Machine-learning estimates, not calculations

Crystal, Method, Remark, Work of interfacial separation [J m⁻²]
P6_3/mmc Mg(0001)/P-3m1 SrMg2As2(0001) stack, ML-estimated r2SCAN+rVV10, this method failed a lab check: work of separation, 0.65
Fm-3m Co2MnGa(110)/Fm-3m RbF(100) stack, ML-estimated r2SCAN+rVV10, this method failed a lab check: work of separation, 0.5